# Properties predicted by machine learning (not first-principles results)

Formula	Space group	Case	Method	Remark	Result
glassy Si₀.₄₃Y₀.₃₃Zr₀.₂₄O₁.₈₄	-	-	ML-r²SCAN with HSE06's shift	a learned potential made the glass; this method failed a lab check	predicted Tauc gap 5.69 eV
Sc3Ga3C2N8	C2/m	-	ML-r²SCANh	-	electronic permittivity 5.40
bilayer of CoI₂	-	-	ML-r²SCAN+rVV10	this method failed a lab check	work of separation 0.217 J/m²
NiGa2Si2	Immm	-	ML-r2SCAN meta-GGA	-	plasma frequency 6.82 eV
bilayer of Li₂TeO₃	-	-	ML-r²SCAN+rVV10	this method failed a lab check	work of separation 0.274 J/m²
Pt₃Ca₂Si₄	P4/mbm	(001) surface	ML-r2SCAN meta-GGA	-	surface energy 1.30 J/m2
Pt4W5Mo3	R-3m	(10-14) surface	ML-r2SCAN meta-GGA	-	surface energy 2.96 J/m2
In0.375Ga0.625As0.875Sb0.125/Al0.8125Ga0.1875As0.375Sb0.625 on In0.25Al0.75As0.5Sb0.5(001)	-	-	ML-HSE06+SOC	this method failed a lab check	electron barrier from the first layer into the second 1.06 eV